Estimates for ideal, clean interfaces

Compound; Theory; Remark; Result
tetragonal Sr2ZnN2(110) on a tetragonal Sr4P2O(001) substrate; ML-r2SCAN+rVV10; -; ideal work of separation (W_sep) 1.05 J/m²
tetragonal YB4(100) on a tetragonal WSi2(110) substrate; ML-r2SCAN+rVV10; -; ideal work of separation (W_sep) 2.83 J/m²
fcc Ni(100) on a hexagonal Ru(10-10) substrate; ML-r2SCAN+rVV10; -; ideal work of separation (W_sep) 4.62 J/m²
P63/mmc Co(10-11) on Ibam SiSe2(110); ML-r2SCAN+rVV10; this method failed a lab check: work of separation; ideal work of separation (W_sep) 0.82 J/m²
cubic MgAg(110) on an orthorhombic Y3Ge4(001) substrate; ML-r2SCAN+rVV10; -; ideal work of separation (W_sep) 1.62 J/m²
orthorhombic Pd7Se4(010) on an oP10-CrB4(001) substrate; ML-r2SCAN+rVV10; -; ideal work of separation (W_sep) 3.06 J/m²
hexagonal AuSn(0001) on a rhombohedral KErTe2(0001) substrate; ML-r2SCAN+rVV10; this method failed a lab check: work of separation; ideal work of separation (W_sep) 0.66 J/m²
δ-NbN(100) on a B27-TiB(210) substrate; ML-r2SCAN+rVV10; -; ideal work of separation (W_sep) 4.13 J/m²
Pt3Sn(111) on SiC(11−20) (4H structure); ML-r2SCAN+rVV10; this method failed its lab check; separation work 3.32 J/m²
fcc Co(110) on a rhombohedral RbPrSe2(0001) substrate; ML-r2SCAN+rVV10; this method failed a lab check: work of separation; ideal work of separation (W_sep) 0.42 J/m²
I4/mcm Ta2Ni(110) on P63/mmc AuSn(10-10); ML-r2SCAN+rVV10; -; ideal work of separation (W_sep) 3.54 J/m²
cubic HfW2(100) on an orthorhombic Y3TaO7(010) substrate; ML-r2SCAN+rVV10; this method failed a lab check: work of separation; ideal work of separation (W_sep) 2 J/m²
cubic HfW2(100) on a hexagonal WB2(0001) substrate; ML-r2SCAN+rVV10; -; ideal work of separation (W_sep) 5.48 J/m²
P4/mbm YB4(001) on Pm-3m CoGa(110); ML-r2SCAN+rVV10; -; ideal work of separation (W_sep) 2.61 J/m²
TaN(11-20) [P-62m] on a tetragonal AgInSe2(110) substrate; ML-r2SCAN+rVV10; this method failed a lab check: work of separation; ideal work of separation (W_sep) 0.59 J/m²
hexagonal Ti(0001) on a cubic SrCl2(111) substrate; ML-r2SCAN+rVV10; this method failed a lab check: work of separation; ideal work of separation (W_sep) 0.63 J/m²
interface between Ta(110) and TaN(10−11) (ε-TaN type); ML-r2SCAN+rVV10; this method has passed no lab check, and failed one on pairs that react; separation work 4.44 J/m²
α-Ga(111) on a rhombohedral RbLuS2(10-14) substrate; ML-r2SCAN+rVV10; this method failed a lab check: work of separation; ideal work of separation (W_sep) 0.63 J/m²
CsCl-type YbPd(111) on an orthorhombic YGe(010) substrate; ML-r2SCAN+rVV10; -; ideal work of separation (W_sep) 2.44 J/m²
hexagonal ZrNi3(10-11) on a monoclinic Ni3Sn4(100) substrate; ML-r2SCAN+rVV10; -; ideal work of separation (W_sep) 3.68 J/m²
WC-type MoP(10-10) on an orthorhombic ZnSiN2(100) substrate; ML-r2SCAN+rVV10; this method failed a lab check: work of separation; ideal work of separation (W_sep) 1.81 J/m²
tetragonal CoPt(001) on a rhombohedral BiFeO3(11-20) substrate; ML-r2SCAN+rVV10; this method failed a lab check: work of separation; ideal work of separation (W_sep) 2.62 J/m²
tetragonal TiSb2(101) on a tetragonal MgF2(110) substrate; ML-r2SCAN+rVV10; this method failed a lab check: work of separation; ideal work of separation (W_sep) 0.51 J/m²
Pm-3m TbMg(100) on Fm-3m K2S(111); ML-r2SCAN+rVV10; this method failed a lab check: work of separation; ideal work of separation (W_sep) 0.55 J/m²